Properties predicted by machine learning for real and hypothetical materials (not simulated directly)

A Ti-on-Ta substitution (Ti_Ta) in Sr2CoTaO6 in No. 225 (in the growth environment that most promotes this defect) was studied in ML-r2SCAN with HSE06 band edges (remark: further charges may be stable), where its defect formation energy at mid-gap equals 0.1 eV. Within ML-RPBE, the (001) surface of GdTi4In2B2C3 in No. 25 is found to have a RPBE-calculated sulfur adsorption energy ΔE_S* of -1.5 eV. Within ML-r2SCAN+rVV10 with HSE06 band edges, a Li-on-Zn substitution (Li_Zn) in MgZnTeSe in No. 160 (remark: further charges may be stable) is found to have a (0/-) CTL above the VBM of 0.2 eV. Within ML-r2SCAN+rVV10, Pnma NiSi(111) on I-4 ZnIn2Se4(100) (remark: this method failed a lab check) is found to have an ideal work of separation of 1.3 J/m2.